## NaBi₂TaTe₂O₁₀(100) in P1̄, no. 2
ML-r2SCAN results
ionization potential: 5.66 eV

## Cu3MoSe7O18 in Pnma, (001) surface
ML-r2SCAN+U results
ionization potential: 5.85 eV